{"formula": "BaF2", "sg": "P42/mnm, tetragonal", "xc": "ML-r²SCAN and HSE06", "ion-clamped dielectric constant": 2.08}
{"formula": "Nb3Os/SiGe(001) metal-semiconductor junction", "xc": "ML-r²SCAN", "interface energy per unit area [J m-2]": 0.54}
{"formula": "Fm-3m Au(100) on Cmc21 Bi2SiO5(100)", "xc": "ML-r²SCAN+rVV10 with HSE06 band edges", "remark": "this method failed a lab check", "n-type Schottky barrier [eV]": 1.04}
{"formula": "monolayer α-In2Se3 (tetrahedral In down) on W(110)", "xc": "ML-r²SCAN+rVV10", "unrelaxed work of separation W_sep [J m-2]": 5.14}